Machine-learned estimates follow: all values approximate what the named method would give, and none is a calculation or measurement. Some random noise has been added.

Next is interstitial niobium at the boundary between Si(001) and a film of GdSi₂ (ThSi2 type) (remark: an idealized interface), where ML-estimated r2SCAN meta-GGA puts the bulk-to-interface transfer energy (dopant energy at the best interface site minus that in the semiconductor) at about -3.08 eV.
The ML-estimated r2SCAN meta-GGA prediction for the dopant segregation energy (best interface site relative to the semiconductor interior, negative if the interface is preferred) of the beryllium-on-Si substitution at the NiP₃ (relaxed from COD 1526484)/Si(110) interface (remark: an idealized interface) is -2.1 eV.
For a system consisting of the Ta₃Au (relaxed from COD 1510309)/Si(110) interface with germanium substituting for Si (remark: an idealized interface), the ML-estimated r2SCAN meta-GGA segregation energy is 0.4 eV.
When the Pt_i defect at the Si(001) face beneath a layer of PdGa₅ (remark: an idealized interface) is treated with ML-estimated r2SCAN meta-GGA, the segregation energy (best interface site versus semiconductor bulk, negative values favour pile-up) is -3.2 eV.
